Throughout this document, values are a machine-learned model's estimates of what the named functional would produce, not calculations or measurements. Some random noise has been added.

Within surrogate HSE06, the neutral-interstitial binding energy for the defect in silicon made by adding one Sc atom in an interstitial position to a vacancy whose nearest neighbours include four In comes to 1.31 eV.
System: the 1NN complex of Ag at an interstitial site with Si on a host lattice site in C; functional: surrogate HSE06; defect-pair binding energy (all species neutral, positive for attraction): 0.8 eV.
Question: For the InTe3V complex in Ge (remark: all defects neutral), what is the overall binding energy in surrogate HSE06? Answer: 7.5 eV.
Using surrogate HSE06, we find that the pairing energy (isolated neutral defects minus neutral pair, positive if bound) for H occupying one O site and one F atom in an interstitial position on neighbouring sites in rhombohedral LaAlO3 is 2.4 eV.
For reference, the surrogate r2SCAN segregation energy (dopant energy at the best interface site minus that inside the semiconductor) for the Mo interstitial at the interface between PdGe and Ge(001) (remark: an idealized interface) is -2.5 eV.
With the surrogate r2SCAN+rVV10 functional, the relaxed separation energy per unit area for the interface between Mo(110) and HfO2(111) (baddeleyite structure) containing 0.29 ML of N (remark: this method failed a lab check: a work of adhesion's change between two substrates) works out to 1.7 J/m².
If surrogate HSE06 is used for the 1NN complex of an extra Al atom between lattice sites with an extra F atom between lattice sites in In0.5Ga0.5As, with In and Ga in alternate (001) planes (the real alloy is mostly random) (remark: all defects neutral), the resulting defect-defect binding energy is 2.0 eV.
Within the surrogate r2SCAN approximation, the segregation energy for an extra S atom between lattice sites at the Si(111) face beneath a layer of Mo3Ga (remark: an idealized interface) takes the value -3.7 eV.
For Ru(0001) in contact with RuO2(101) (rutile structure) across an interface containing Cr at an areal density of 8.2 nm^-2 (remark: this method has passed no lab check, and failed one on pairs that react), the work of separation (relaxed separated slabs minus the joined interface, per unit area, with the impurity on its preferred side) at the surrogate r2SCAN+rVV10 level of theory is 3.3 J/m².
The surrogate r2SCAN+rVV10 functional places the relaxed film-substrate work of separation for Cr(110) in contact with rock salt-type KCl(110) across an interface containing B at an areal density of 2.7 nm^-2 (remark: this method failed a lab check: a work of adhesion's change between two substrates) at 0.7 J/m².
With the surrogate r2SCAN functional, the segregation energy (best interface site versus semiconductor bulk, negative values favour pile-up) for the vanadium interstitial at the plane of contact between Zn and Si(110) (remark: an idealized interface) works out to -1.85 eV.
The surrogate HSE06 functional places the binding energy (separated minus paired, all defects neutral) for the nearest-neighbour configuration of a vacancy on the Al sublattice and a single Ru atom replacing Al in zinc-blende AlAs at about 0.4 eV.
For the Se-on-Si substitution at the interface between La and Si(110) (remark: an idealized interface), we find the surrogate r2SCAN bulk-to-interface transfer energy (dopant energy at the best interface site minus that in the semiconductor) to be about -4.0 eV.
Result for the nearest-neighbour configuration of an interstitial vanadium atom and a single La atom replacing Zn in zinc-blende ZnS, surrogate HSE06 level, pairing energy (isolated neutral defects minus neutral pair, positive if bound): about 0.4 eV.
The surrogate r2SCAN number for the solute segregation energy (energy with the dopant at its preferred interface site less that with it in the semiconductor) of one Na atom in an interstitial position at the buried interface of Nb (bcc)-covered Ge(111) (remark: an idealized interface) is about -1.0 eV.
With exchange and correlation described by surrogate r2SCAN, the energy of segregation (dopant at the optimal interface site minus dopant in the semiconductor) for the Ta_i defect located at the Si(111)/Sc5Si3 boundary (remark: an idealized interface) is -2.25 eV.
